Neural-network predictions (not simulated directly)

Calculations on Na8O16Te3W [No. 91] with ML-r2SCAN+rVV10 yield an incompressibility of 74 GPa.
With ML-r2SCAN with HSE06 band edges, we obtain for chlorine substituting for oxygen (ClO) in Ba5O9Pt2 [No. 150] (in the growth that favours it most) (remark: further charges may be stable) a defect formation enthalpy with the Fermi energy at midgap of 2.39 eV.
With ML-r2SCAN, we obtain for a neutral zinc-site vacancy (VZn) in ordered Mg0.6Zn0.4 [No. 62] (Zn-rich) an E_form of 0.61 eV.
Calculations on amorphous Si0.38Se0.33Te0.29 with ML-r2SCAN (remark: a learned potential made the glass) yield a low-frequency dielectric constant of 8.4.
With ML-r2SCAN+rVV10, we obtain for Ti5Se4 (110) [I4/m]/Ca2SnO4 (010) [Pbam] (remark: this method failed a lab check) a work of separation of 1.71 J/m2.
Calculations on AuGa/a-HfSiO4, with 4.5 O/nm² at the interface with ML-r2SCAN (remark: a learned potential made the glass) yield a W_sep (unrelaxed) of 1.76 J/m2.
Calculations on In3Mg12Rh [No. 123] with ML-r2SCAN yield an estimated band gap of 0.00 eV.
With ML-r2SCAN+rVV10 with HSE06 band edges, we obtain for interstitial Ag in TiSnO3 [P21/m] (in the growth that favours it most) (remark: further charges may be stable) a defect formation enthalpy with the Fermi energy at midgap of 1.39 eV.